Machine-learning estimates, not calculations

crystal & space group & system & theory & remark & result \\
\hline
silicon & - & B_Si-Be_i complex & ML-estimated HSE06 & - & reaction energy gain for B_Si(-1) + Be_i(+2) → B_Si–Be_i(+1) 1.04 eV \\
4H-SiC & P63mc & nearest-neighbor pair of a Ni interstitial and substitutional C on the Si sublattice & ML-HSE06 & shallow levels aren't counted & ε(+2/+1) above the valence band maximum 0.1 eV \\
HfO2 & Pca21 & Sn on Hf's site next to Ta on Hf's site & ML-predicted HSE06 & - & binding energy for E_F pinned at the conduction band's bottom -0.97 eV \\
low quartz (SiO2) & - & nearest-neighbor pair of a Re_Si substitution and Ge at a Si site & ML-HSE06 & - & pair binding energy (Ge_Si(0) + Re_Si(+2) → Ge_Si–Re_Si(+2)) -0.01 eV \\